Calculated results with some random noise added

1. Y3Al5O12 [Ia-3d], interstitial He in charge state 0, garnet: approximate r2SCAN energy barrier for diffusion (excluding formation) (along [1 -1 1]) 1.25 eV
2. wurtzite GaN, nearest-neighbour pair of a single Li atom replacing Ga and the In_Ga substitutional defect: approximate HSE06 ε(+1/0) above the valence band maximum -0.28 eV
3. monoclinic ZrO2, nearest-neighbour configuration of a single Ga atom replacing Zr and La at a site normally held by Zr: approximate HSE06 Fermi-level-dependent binding energy at the conduction band's bottom 0.43 eV
4. polar orthorhombic HfO2, F on O's site next to Zr on Hf's site: approximate HSE06 pair binding energy (F_O(+1) + Zr_Hf(0) → F_O–Zr_Hf(+1)) -0.04 eV
5. HfZrO4 [Pc], H_i interstitial beside the O vacancy, an ordered alloy: approximate HSE06 transition level above valence band (-2/-3) 5.29 eV
6. hafnon, HfSiO4, Al on Si's site next to B on Si's site: approximate HSE06 (remark: Al_Si–B_Si can rearrange into a lower defect) defect-pair binding energy for Al_Si(-1) + B_Si(0) → Al_Si–B_Si(-1) 0.34 eV
7. InGaZnO4 [P2/m], complex of aluminum at a zinc site and nitrogen at an oxygen site, an ordered alloy: approximate HSE06 (+1/0) level measured from the valence band maximum 1.26 eV
8. alpha-Al2O3 [R-3c], Zn on Al's site next to interstitial H: approximate HSE06 energy released by the reaction Zn_Al(0) + H_i(+1) → Zn_Al–H_i(+1) 0.4 eV
9. Si2N2O [Cmc21], N vacancy: approximate HSE06 (remark: v_N(0) can rearrange into a lower defect; v_N can rearrange into a lower defect) ε(+1/0) − E_V 2.87 eV
10. germanium, 1NN complex of Sn on the Ge sublattice with a single C atom replacing Ge: approximate HSE06 pair binding energy (C_Ge(0) + Sn_Ge(0) → C_Ge–Sn_Ge(0)) 0.09 eV
11. silicon, Ge_Si-Ni_i pair: approximate HSE06 (remark: Ge_Si–Ni_i(+1) is lower with its parts further apart; Ge_Si–Ni_i(0) is lower with its parts further apart) +1/0 level, VBM-referenced 0.13 eV
12. α-quartz SiO2, C substituting for O with Ge at a site normally held by Si as its nearest neighbour: approximate HSE06 (remark: C_O–Ge_Si can rearrange into a lower defect) pair binding energy at total charge 0 0.3 eV
13. rhombohedral LaAlO3, O vacancy paired with the O vacancy: approximate HSE06 transition level for +1/0 relative to the VBM 3.71 eV
14. hexagonal La2O3 [P-3m1], complex of silicon substituting for lanthanum and an oxygen vacancy: approximate HSE06 ε(+2/+1) referenced to the valence band edge 4.24 eV
15. bixbyite Y2O3, nearest-neighbour pair of one Hf atom in place of a host Y atom and a vacancy on the Y sublattice: approximate HSE06 (remark: the host may rearrange around Hf_Y–v_Y(+2); the host may rearrange around v_Y(+1)) pair binding energy at total charge +2 0.4 eV
16. C [Fd-3m], interstitial Hf atom carrying total charge 0, diamond-cubic: approximate r2SCAN migration enthalpy (in all three dimensions) 3.21 eV
17. 4H-SiC, nearest-neighbor pair of P in place of one C atom and P at a C site: approximate HSE06 complex binding energy for total charge +2 0.22 eV
18. wurtzite ZnO, In atom occupying a Zn site paired with a missing Zn atom: approximate HSE06 pair binding energy at total charge 0 0.76 eV
19. cubic Sc2O3 [Ia-3], complex of N at an O site and a H_i interstitial: approximate HSE06 pair binding energy for a Fermi level at the conduction band's bottom -0.2 eV
20. wurtzite BeO, first-neighbour pair formed by one Li atom in place of a host Be atom and the H interstitial: approximate HSE06 E(0/-2) − E_VBM 5.68 eV
21. zinc-blende ZnSe [F-43m], vacant Zn site adjacent to the V_Se defect: approximate HSE06 thermodynamic charge transition level (0/-2) from the valence band 2.18 eV
22. β-Ga2O3, vacancy-assisted Sc on Ga sites (with V_Ga) in charge state -3: approximate HSE06 (remark: r2SCAN's barrier changed by -0.47 eV from the smaller supercell to the larger, so it may not be converged in the cell's size) rate-limiting migration barrier (along [0 1 0]) 2.02 eV
23. alpha-SnO, Ga_Sn-Ga_Sn pair: approximate HSE06 association energy for Ga_Sn(0) + Ga_Sn(0) → Ga_Sn–Ga_Sn(0) 0.65 eV
24. wurtzite AlN, interstitial Be atoms in the +2 charge state: approximate r2SCAN (remark: The lowest form's or the saddle's largest moves, in the smaller cell and then in HSE06, add up to over 0.8 Å, so HSE06's value is less sure) hopping barrier for long-range diffusion (within the (0 0 1) plane) 0.71 eV
25. SiGe [F-43m], 0 state of interstitially diffusing W, ordered zinc-blende: approximate r2SCAN (remark: At the highest saddle the closed shell isn't the lowest electronic state; If the spin changes on the way, to 2 unpaired electrons, the barrier in r2SCAN could be as low as 2.16 eV; If the spin changes on the way, to 2 unpaired electrons, the barrier in HSE06 could be as low as 2.18 eV; If the spin changes on the way, to 4 unpaired electrons, the barrier in r2SCAN in the smaller cell could be as low as 2.20 eV) kinetic barrier to long-range diffusion (in all three dimensions) 2.54 eV
26. 2H-MoS2 [P63/mmc], Ta on Mo's site next to interstitial H: approximate HSE06 ε(0/-1) above the valence band maximum 1.44 eV
27. GeO2, interstitially diffusing Ni carrying total charge +2, α-quartz, unpaired electrons: 2: approximate r2SCAN rate-limiting migration barrier (along [0 0 1]) 0.02 eV
28. rutile SnO2 [P42/mnm], Al substituting for Sn next to a Nb_Sn substitution: approximate HSE06 pair binding energy for a Fermi level at mid-gap 0.42 eV
29. bulk 2H-WS2, Mn(i) in charge state +2, unpaired electrons: 5: approximate r2SCAN diffusion barrier (within the (0 0 1) plane) 0.83 eV
30. β-Si3N4, 1NN complex of H at an interstitial site with Ti occupying one Si site: approximate HSE06 (remark: some electrons of Ti_Si–H_i(-3) may be the host's own) transition level above valence band (-2/-3) 5.63 eV
31. BN [F-43m], complex of oxygen at a nitrogen site and a V_B vacancy: approximate HSE06 binding energy with the Fermi level at mid-gap 3.62 eV
32. zinc-blende GaAs [F-43m], Sn occupying one Ga site as a nearest neighbour of the As monovacancy: approximate HSE06 (remark: Sn_Ga–v_As(-1) can rearrange into a lower defect; Sn_Ga–v_As can rearrange into a lower defect; v_As can rearrange into a lower defect) pair binding energy at total charge -1 1.3 eV